Machine-learning estimates, not calculations

crystal & space group & case & functional & result \\
\hline
monoclinic HfO2 & - & I on O's site next to In on Hf's site & ML-estimated HSE06 & charge-conserving binding energy for I_O(+3) + In_Hf(-1) → I_O–In_Hf(+2) 1.43 eV \\
germanium & - & Li_i interstitial beside a Li_i interstitial & ML-estimated HSE06 & binding energy (Fermi level at mid-gap) -0.24 eV \\
alpha-Al2O3 & R-3c & N occupying one O site with Sn occupying one Al site as its nearest neighbour & estimated HSE06 & binding energy for N_O(-1) + Sn_Al(+1) → N_O–Sn_Al(0) 1.25 eV \\
quartz-type GeO2 & - & complex of a Ge vacancy and the Ge vacancy & ML-estimated HSE06 & fixed-charge binding energy for v_Ge(-2) + v_Ge(-2) → v_Ge–v_Ge(-4) -0.03 eV \\
wurtzite ZnO & - & nearest-neighbour configuration of C occupying one Zn site and Mo on the Zn sublattice & estimated HSE06 & pair binding energy at total charge +1 0.75 eV \\
HfZrO4 & Pc & Re replacing a Zr atom paired with interstitial Mn, an ordered alloy & surrogate HSE06 & binding energy for all-neutral constituents 0.79 eV \\
β-Ga2O3 & - & missing gallium atom beside substitutional carbon on the oxygen sublattice & ML-HSE06 & binding energy (positive if they attract) (Fermi level at the host's own trapped hole's level) 6.51 eV \\
monoclinic ZrO2 & - & interstitial O with one N atom in place of a host O atom as its nearest neighbour & ML-predicted HSE06 & binding energy of the pair in charge state +6 0.9 eV \\
4H-SiC & P63mc & Mg on the C sublattice and Mn at an interstitial site side by side & surrogate HSE06 & binding energy of the complex formed via Mg_C(0) + Mn_i(+1) → Mg_C–Mn_i(+1) 2.59 eV \\
c-Si & - & Ag on Si's site next to Ru on Si's site & ML-predicted HSE06 & binding energy of the pair in charge state -1 1.91 eV \\
rutile SnO2 & - & Ga substituting for Sn paired with a Li atom at an interstitial site & estimated HSE06 & binding energy of the pair in charge state 0 0.72 eV \\
In0.5Ga0.5As, with In and Ga in alternate (001) planes (the real alloy is mostly random) & - & single P atom replacing As and Li at a site normally held by In on neighbouring sites & estimated HSE06 & binding energy in the neutral charge state 0.28 eV \\
alpha-SnO & P4/nmm & Al_Sn substitution next to Ti in place of one Sn atom & ML-estimated HSE06 & binding energy (positive if they attract) (Al_Sn(+1) + Ti_Sn(0) → Al_Sn–Ti_Sn(+1)) -0.01 eV \\
bixbyite In2O3 & - & one F atom in an interstitial position directly beside Cl substituting for O & surrogate HSE06 & fixed-charge binding energy for Cl_O(+1) + F_i(-1) → Cl_O–F_i(0) 0.69 eV \\
low quartz (SiO2) & - & interstitial Li next to an O interstitial & ML-predicted HSE06 & binding energy associated with Li_i(+1) + O_i(-1) → Li_i–O_i(0) 1.67 eV \\
monoclinic ZnGaInO$_{4}$ & P2/m & complex of vanadium at an interstitial site and Al substituting for Ga, ordered mixed crystal & ML-estimated HSE06 hybrid DFT & binding energy (positive if they attract) (Al_Ga(0) + vanadium_i(+1) → Al_Ga–vanadium_i(+1)) 0.1 eV \\
bulk hexagonal BN & - & nearest-neighbor pair of sulfur substituting for nitrogen and a calcium atom occupying a boron site & estimated HSE06 & complex binding energy for total charge -1 1.28 eV \\
rock-salt MgO & - & complex of Sn replacing a Mg atom and an Y_Mg substitution & ML-predicted HSE06 & complex binding energy with E_F at the conduction band's bottom 0.95 eV \\
2H-WSe2 & - & La on the W sublattice with one N atom in place of a host Se atom as its nearest neighbour & ML-predicted HSE06 & binding energy (positive if they attract) (between neutral defects) 0.96 eV \\
hexagonal La2O3 & - & 1NN complex of Ge on the La sublattice with one Ta atom in place of a host La atom & ML-predicted HSE06 & binding energy (positive if they attract) (Ge_La(-3) + Ta_La(-2) → Ge_La–Ta_La(-5)) 0.21 eV \\
diamond (C) & - & Sn at a C site paired with a K atom at an interstitial site & estimated HSE06 & pair binding energy (Sn_C(0) + K_i(+1) + 2 e⁻ → Sn_C–K_i(-1)) 0.3 eV \\
orthorhombic Si2N2O & - & Ta-on-Si substitution with an extra Fe atom between lattice sites as its nearest neighbour & estimated HSE06 & binding energy (positive if they attract) (Ta_Si(-1) + Fe_i(-1) → Ta_Si–Fe_i(-2)) 1.22 eV \\
wurtzite AlN & P63mc & complex of Fe at an Al site and a vacant Al site & ML-estimated HSE06 & binding energy (positive if they attract) (Fermi level at the valence band's top) -0.23 eV \\
wurtzite GaN & P63mc & nearest-neighbour configuration of the In-on-Ga substitution and As substituting for Ga & ML-predicted HSE06 & energy released by the reaction As_Ga(0) + In_Ga(0) → As_Ga–In_Ga(0) 0.12 eV \\
fluorite CaF2 & - & N occupying one F site immediately neighbouring the F_Ca substitutional defect & ML-HSE06 & complex binding energy for total charge +3 2.17 eV \\
SiGe, ordered as zinc blende (the real alloy is random) & - & interstitial Fe atom immediately neighbouring substitutional As on the Ge site & ML-predicted HSE06 & binding energy (positive if they attract) (As_Ge(+1) + Fe_i(+1) → As_Ge–Fe_i(+2)) -0.31 eV \\
cubic GaP & - & In on Ga's site next to Li on Ga's site & surrogate HSE06 & binding energy when E_F lies at mid-gap 0.02 eV \\
zinc-blende CdTe & F-43m & substitutional Cl on the Te site in the first coordination shell of a single Be atom replacing Cd & ML-predicted HSE06 & charge-neutral pair binding energy -0.03 eV \\
cubic Sc2O3 & - & nearest-neighbor pair of interstitial H and Sb on the Sc site & ML-HSE06 & binding energy (positive if they attract) (Fermi level at mid-gap) -0.42 eV \\
cubic Y2O3 & Ia-3 & complex of interstitial Cl and a single F atom replacing O at nearest-neighbour separation & ML-HSE06 & binding energy for E_F pinned at mid-gap 0.88 eV \\
zinc-blende InP & - & Sn-on-In substitution directly beside substitutional As on the In site & surrogate HSE06 & binding energy (positive if they attract) (As_In(0) + Sn_In(+1) → As_In–Sn_In(+1)) 0.14 eV \\
zinc-blende GaAs & - & phosphorus replacing an arsenic atom paired with an arsenic vacancy & ML-estimated HSE06 & neutral binding energy 0.2 eV \\